Calculated results with some random noise added

We ran approximate r2SCAN on hydrogen hopping between interstitial positions in bixbyite O3Sc2 (q=-1) and found that its 3D migration energy barrier Em is 1.33 eV.
When N migration by the vacancy mechanism in HfO2 (space group Pca21) (polar orthorhombic, on O's site, paired with a vacancy of O, charge -1) is calculated with approximate r2SCAN (remark: The program warned of excitonic_instability at the lowest form or on the highest hop, so an electronic state may not be the lowest; At the highest saddle the closed shell isn't the lowest electronic state; If the spin changes on the way, to 2 unpaired electrons, the barrier in HSE06 could be as low as 3.03 eV), the migration energy (Em) parallel to [0 0 1] is 3.02 eV.
We ran approximate HSE06 on copper hopping between interstitial positions in rutile GeO2 (q=+2, unpaired electrons: 1) and found that its migration energy (Em) parallel to [0 0 1] is 0.37 eV.
When germanium hopping between interstitial positions in zinc-blende BN (q=0) is calculated with approximate HSE06, the 3D migration energy barrier Em is 5.96 eV.
When palladium hopping between interstitial positions in monoclinic O2Zr (q=0) is calculated with approximate r2SCAN, the ΔEm for migration in the (1 0 0) plane is 2.21 eV.
We ran approximate r2SCAN on Al migration by the interstitial mechanism in ZrSiO4 (space group I41/amd) (zircon-type, charge +3) and found that its migration energy (Em) parallel to [0 0 1] is 0.61 eV.
When palladium hopping between interstitial positions in wurtzite OZn (q=0) is calculated with approximate r2SCAN, the 3D migration energy barrier Em is 0.9 eV.
When iron hopping between interstitial positions in hexagonal La2O3 (q=+1, unpaired electrons: 3) is calculated with approximate HSE06, the ΔEm for migration in the (0 0 1) plane is 0.78 eV.
We ran approximate r2SCAN on palladium hopping between interstitial positions in rhombohedral FOY (q=+2) (remark: In r2SCAN the search met a form with two or more host atoms on other elements' sites, 2.6 eV under the path's top; The r2SCAN search in 96 sites also met a path whose top is at only about 2.2 eV) and found that its ΔEm for migration in the (0 0 1) plane is 3.28 eV.
When Vac_Ti-mediated Ni_Ti diffusion in rock-salt CTi is calculated with approximate r2SCAN (remark: The search reached its limit of time before it had tried every likely hop, so a lower path is likelier than usual; The C atoms round a vacancy of Ti can bond to each other in many ways, of which a search meets only some), the 3D migration energy barrier Em is 5.8 eV.
When ruthenium hopping between interstitial positions in rutile O2Sn (q=+2) is calculated with approximate r2SCAN (remark: At the highest saddle the closed shell isn't the lowest electronic state; If the spin changes on the way, to 2 unpaired electrons, the barrier in r2SCAN could be as low as 1.88 eV), the 3D migration energy barrier Em is 2.48 eV.
We ran approximate HSE06 on silicon hopping between interstitial positions in bulk 2H-S2W (q=0) and found that its ΔEm for migration in the (0 0 1) plane is 0.77 eV.
We ran approximate r2SCAN on Vac_Si-mediated Se_Si diffusion in 4H-CSi (q=+1, unpaired electrons: 1) and found that its ΔEm for migration in the (0 0 1) plane is 6.06 eV.
We ran approximate HSE06 on lithium hopping between interstitial positions in bulk 2H-MoS2 (q=+1) and found that its ΔEm for migration in the (0 0 1) plane is 0.73 eV.
When vanadium hopping between interstitial positions in zinc-blende AsGa (q=+2, unpaired electrons: 3) is calculated with approximate HSE06, the 3D migration energy barrier Em is 1.53 eV.
When nitrogen hopping between interstitial positions in garnet Al5O12Y3 (q=+3) is calculated with approximate HSE06, the 3D migration energy barrier Em is 1.01 eV.